ML estimates for known or invented materials (not calculations).

Q: What does ML-HSE06 give for an arsenic-site vacancy in Ga2MgSiAs4 in I-42m, No. 121 (remark: further charges may be stable)?
A: The transition level above valence band (0/-1) is 0.98 eV.

Q: What does ML-r2SCAN with HSE06 band edges give for a vanadium-on-beryllium substitution in beryllia in P63mc, No. 186 (remark: further charges may be stable)?
A: The transition level above valence band (0/-1) is 7.76 eV.

Task: estimate the ML-HSE06 result for a scandium-on-terbium substitution in Ti2Tb2O5S2 in I4/mmm, No. 139 (remark: further charges may be stable; 4f levels left out).
Answer: transition level above valence band (0/-1) 2.25 eV

Task: estimate the ML-r2SCAN+rVV10 with HSE06 band edges result for Fe on Ni's site in LaNiSb in F-43m (remark: further charges may be stable).
Answer: transition level above valence band (0/-1) 0.53 eV